Surrogate-model predictions

Formula	Symmetry	System	Method	Binding energy (positive if they attract) (Al_Hf(-1) + N_i(+2) → Al_Hf–N_i(+1)) [eV]
HfO2	Pca21, orthorhombic	Hf-site Al next to a N interstitial defect	ML-predicted HSE	1.7